Estimated by a model fitted to DFT

Q: What does estimated r2SCAN+rVV10 give for Pnma PdSi(101) on P-3m1 La2O2S(0001) (remark: this method failed a lab check: work of separation)?
A: The work of separation is 1.08 J/m².

Q: What does estimated r2SCAN+rVV10 give for a film of tetragonal BaTiO$_3$(110) on trigonal Se(10-10)?
A: The work of separation is 0.33 J/m².

Q: What does estimated r2SCAN+rVV10 give for Pm-3m PrMg(100) on Cmcm Zr3AlN(010)?
A: The work of separation is 2.46 J/m².

Q: What does estimated r2SCAN+rVV10 give for a film of perovskite Ti$_3$AlN(110) on rhombohedral InF$_3$(01-12) (remark: this method failed a lab check: work of separation)?
A: The work of separation is 3.27 J/m².

Q: What does estimated r2SCAN+rVV10 give for Zr-terminated orthorhombic perovskite-structured SrZrO$_3$(010) with an Ag(111) overlayer (remark: this method failed a lab check: a work of adhesion's change between two substrates)?
A: The work of separation is 0.89 J/m².

Q: What does estimated r2SCAN+rVV10 give for a film of hexagonal Zn(0001) on tetragonal ZnSnAs$_2$(110) (remark: this method failed a lab check: work of separation)?
A: The work of separation is 0.81 J/m².

Task: estimate the estimated r2SCAN+rVV10 result for a film of β-Ta$_2$N(10-10) on hexagonal YCu$_5$(10-10).
Answer: work of separation 3.19 J/m²

Task: estimate the estimated r2SCAN+rVV10 result for a film of rhombohedral PdCoO$_2$(01-12) on delafossite PtCoO$_2$(0001).
Answer: work of separation 3.79 J/m²

Q: What does estimated r2SCAN+rVV10 give for a film of tetragonal Si$_3$Ge(110) [diamond structure (100)] on orthorhombic Y$_3$TaO$_7$(010)?
A: The work of separation is 1.16 J/m².

Task: estimate the estimated r2SCAN+rVV10 result for a film of cubic YPt$_3$(100) on tetragonal Ba$_2$ZnN$_2$(110) (remark: this method failed a lab check: work of separation).
Answer: work of separation 1.84 J/m²

Task: estimate the estimated r2SCAN+rVV10 result for a film of face-centered cubic Au(100) on ζ-Fe2N-type W$_2$C(010).
Answer: work of separation 3.36 J/m²

Q: What does estimated r2SCAN+rVV10 give for a film of cubic AuZn(100) on cubic MgAu(111)?
A: The work of separation is 2.29 J/m².

Q: What does estimated r2SCAN+rVV10 give for Pnnm InS(010) on I-42d CuInTe2(110)?
A: The work of separation is 0.68 J/m².

Q: What does estimated r2SCAN+rVV10 give for P63/mmc Hf(0001) on Pn-3m SiC2N4(111) (remark: this method failed a lab check: work of separation)?
A: The work of separation is 2.59 J/m².

Task: estimate the estimated r2SCAN+rVV10 result for a film of orthorhombic VB(010) on rhombohedral Ti$_8$C$_5$(01-12).
Answer: work of separation 6.07 J/m²

Q: What does estimated r2SCAN+rVV10 give for Pd(111) on CdF2(111) (fluorite structure) (remark: this method failed a lab check: a work of adhesion's change between two substrates)?
A: The work of separation is 0.89 J/m².

Task: estimate the estimated r2SCAN+rVV10 result for a film of cubic ScAl$_3$(100) on tetragonal AlGaAs$_2$(001) [zincblende (100)] (remark: this method failed a lab check: work of separation).
Answer: work of separation 1.66 J/m²

Q: What does estimated r2SCAN+rVV10 give for a film of cubic SrS(100) on monoclinic Ga$_4$GeO$_8$(20-1)?
A: The work of separation is 0.53 J/m².

Q: What does estimated r2SCAN+rVV10 give for a film of cubic NiMnSb(110) on cubic TlBr(110) (remark: this method failed a lab check: work of separation)?
A: The work of separation is 0.94 J/m².

Q: What does estimated r2SCAN+rVV10 give for a film of tetragonal ZrSiSe(001) on Co2Si-type Ni$_2$Ge(100)?
A: The work of separation is 1.26 J/m².

Q: What does estimated r2SCAN+rVV10 give for a film of monoclinic Ir$_4$Si$_5$(100) on hexagonal Pm(0001)?
A: The work of separation is 3.48 J/m².

Q: What does estimated r2SCAN+rVV10 give for I-4 Ni3P(110) on I4/mmm MoSi2(101)?
A: The work of separation is 3.25 J/m².

Q: What does estimated r2SCAN+rVV10 give for a film of cubic CoAl(110) on hexagonal ScB$_2$(10-11)?
A: The work of separation is 3.58 J/m².

Q: What does estimated r2SCAN+rVV10 give for a film of orthorhombic perovskite SrRuO$_3$(100) on tetragonal BaTiO$_3$(110) (remark: this method failed a lab check: work of separation)?
A: The work of separation is 3.24 J/m².